Estimated by a model fitted to DFT

crystal  symmetry  system  method  migration barrier [eV]
SnO  P4/nmm  K migration by the interstitial mechanism, tetragonal, charge +1  ML-predicted HSE06  0.57